crystal; space group; system; theory; remark; result
La₀.₈Er₀.₂O₁.₂₉N₀.₁₄ on top of Si₃Ge; -; -; ML-r²SCAN with hybrid band edges; "a learned potential made the glass; this method failed a lab check; 4f levels left out"; CBM of the insulator relative to the semiconductor 1.6 eV
CsMgTe₂; P3m1, #156; -; ML-r²SCAN and r²SCAN+rVV10; -; static dielectric constant ε0 8
Ni₂LuGe₂; I4/mmm, #139; -; ML-r²SCAN+rVV10; -; estimated band gap 0.0 eV
Ca₁₂Sb₄PN₃; Pmmn, #59; -; ML-r²SCAN+rVV10; -; incompressibility 57 GPa
K2CO3; P31c; -; ML-r²SCAN; -; mh* 6 m0
SnCoFe₃Ge₂C; P4/mmm, #123; -; ML-r²SCAN; -; average linear thermal expansion coefficient at 300 K 14 ×10⁻⁶ K⁻¹
In₂Ge₂Se₇; C2/m, #12; -; ML-r²SCAN; -; mh* 1.0 m0
Nb₂BaO₆; Cm, #8; -; ML-r²SCAN; -; average electron effective mass 1.2 m0
Co₆HfAs₄; P6̄m2, #187; (Hf_Co + Co_Hf) defect complex, charge: 0; ML-r²SCAN; -; formation energy of a close antisite pair 2.0 eV
In₀.₈₇₅Ga₀.₁₂₅As₀.₄₃₇₅P₀.₅₆₂₅/InAs₀.₁₂₅P₀.₈₇₅ heterostructure, strained to Al₀.₄₃₇₅Ga₀.₅₆₂₅As (001); -; -; ML-HSE06 with spin–orbit coupling; this method failed a lab check; CBM of the second layer relative to the first layer 0.1 eV
amorphous 68.9La₂O₃-19.8In₂O₃-11.3TiO₂ (mol%); -; -; ML-r²SCAN with HSE06's shift; "a learned potential made the glass; this method failed a lab check"; estimated band gap energy by the Tauc method 4.3 eV
Sr4GaAs; F-43m; neutral Ga vacancy, Ga-rich; ML-r²SCAN; -; E_form 1.4 eV